Properties predicted by machine learning for real and hypothetical materials.

crystal, space group, case, functional, result
orthorhombic Y3ScFe4B8O24, Pmc21, -, ML-r²SCAN, "average lattice thermal conductivity κL at room temperature without isotope scattering (Boltzmann transport equation, r2SCAN) 4.5 W/m-K"
rhombohedral SrPtO3, R3c, 300 K, ML-r²SCAN, monoisotopic lattice thermal conductivity 6.3 W/m-K
orthorhombic AlGa3N4, Cmc21, -, ML-r²SCAN, "average lattice thermal conductivity κL at room temperature without isotope scattering (Boltzmann transport equation, r2SCAN) 144 W/m-K"
rhombohedral Fe4IBr3O4, R-3m, 300 K, ML-r²SCAN, monoisotopic lattice thermal conductivity 5.1 W/m-K